Neural-network predictions (not simulated directly)

compound	space group	system	functional	remark	result
a-SiO2/a-HfO2 (oxide layer: 50% Li + 50% Cs, 3.6×10¹⁴ cations/cm²)	-	-	ML-r²SCAN	a learned potential made the glass; this method failed a lab check; the HfO2 is largely crystalline	threshold-voltage change (ΔV_TH) -1.725 V
Br6GeK4	R-3c	-	ML-r2SCAN+U+rVV10 and HSE06	-	optical dielectric constant 3.17
Tm2SiO5	P21/c	-	ML-r²SCAN	-	conduction-band effective mass 0.55 mₑ
Sr5Ge3 on AlN(10-10)	-	-	ML-r2SCAN with HSE06 band edges	this method failed a lab check	φ_Bn 2.56 eV
SiZr2	I4/mcm	-	ML-r²SCAN	without LO-TO splitting	ω_max(Γ) 352 1/cm
KPa(PO4)2	P-3	-	ML-HSE	-	predicted energy band gap 4.48 eV
O10Sc2Ti3Zn	I-4m2	-	ML-HSE	-	predicted energy band gap 3.74 eV
Cu2HgS2Se2Si	Fmm2	As-on-Se substitution	ML-HSE	further charges may be stable	(0/1-) acceptor level above the valence band 0.59 eV
H2SeS	P31m	-	ML-r²SCAN	-	formation energy from the elements -0.07 eV per atom
amorphous Hf53Al47 oxynitride with 18% N	-	-	ML-r²SCAN	a learned potential made the glass	static dielectric constant ε_0 15.6
O12Rb3U4	R-3m	-	ML-r2SCAN+U+rVV10	-	bulk elastic modulus 129 GPa
ordered Sc0.75Al0.25N(01-18) surface	R-3m	-	ML-r²SCAN	-	valence band maximum below the vacuum level 3.84 eV
Os(0001) on HfSiO4(101) (zircon structure)	-	-	ML-r2SCAN+rVV10 with HSE06 band edges	-	φ_Bn 3.99 eV
CrLaSi3(0001) surface	P6_3/mmc	-	ML-r²SCAN	-	meta-GGA (r2SCAN) adsorption energy for *Cl -2.24 eV
a-Al2O3–W3Ag interface	-	-	ML-r²SCAN	a learned potential made the glass; this method failed a lab check	WF_eff 4.06 eV
amorphous Zr0.7Nb0.3O2.15 on Si	-	-	ML-r2SCAN with hybrid band edges	a learned potential made the glass; this method failed a lab check	electron tunneling barrier 0.57 eV